Machine-learning estimates, not calculations

film of P42/mnm germanium dioxide (110) on P4/nmm barium hydride iodide (001) by surrogate r2SCAN+rVV10 → separation work 0.31 J m-2
film of Im-3m niobium(110) on R-3c lanthanum aluminate (01-12) by surrogate r2SCAN+rVV10 (remark: this method failed a lab check: work of separation) → separation work 1.71 J m-2
Ca(111) on ZrSi2(001) (C49 structure) by surrogate r2SCAN+rVV10 (remark: this method has passed no lab check, and failed one on pairs that react) → ideal work of separation (W_sep) 1.9 J m-2
P6/mmm LaGa2(10-12) on I41/amd Mo2N(001) by surrogate r2SCAN+rVV10 → separation work 2.59 J m-2